Estimates, from a fitted model

Columns: ML-estimated band gap [electron volts]; ML-estimated highest zone-center phonon frequency [cm⁻¹]; ML-estimated shear modulus [GPa]
Be2.82Cd0.18As2 | 1.23 590 47
Zn0.66Hg0.34Se | 1.19 230 23
GdMg2Cl7 | 5.82 340 13
KTaS3 | 1.12 430 18
Mo0.25W0.75Se1.82Te0.16 | 1.48 340 36
K2RbIn3O6 | 3.68 520 49
Pb0.78Ge0.22Se | 0.32 80 22
Cs4Eu0.99Ca0.01I6 | 3.19 110 5.9
SrAlSiF | 0.79 430 36
K6Ta3.3Nb0.7O22 | 3.75 990 17
Cs1.98K0.02GeP2 (Ibam, #72) | 1.72 420 8
Mn0.92Sr0.08Se | 2.58 220 20
Cu7GeSe5Br | 1.32 270 22
PdP2O4 | 2.98 1200 17
CrO1.2Cl1.8 (C2/m) | 1.43 820 14
HoIrO3 | 1.83 650 78
Tm3SnAgS7 | 2.19 380 31
calcium arsenide (Ca3As2) | 1.56 240 25
KNi2Ta3O10 | 3.03 890 77
SeGePd | 0.63 250 46
IrSi2.75Ge0.25As3 | 1.17 460 72
BaGaAlS3.94Se0.06 | 4.12 500 22
BaCu2Ge0.9Si0.1S4 | 2.57 450 30
Dy0.5Er0.5FeO3 (Pnma, #62) | 1.92 670 80
Rb3Ba5Al3TeF20 | 6.28 640 23
SbTeBr (C2/m, #12) | 1.38 190 11
Nd4Mg3Ge3Te15 | 0.64 240 17
Sr4LiGa5Se12 | 2.68 370 20
Sr2.85Ba0.15S2F2 | 4.37 310 33
As0.6P0.4GePt | 0.71 380 76
Al0.53Y0.47N | 3.77 770 76
ordered Mg0.5Cd0.5GeAs2 | 1.12 320 29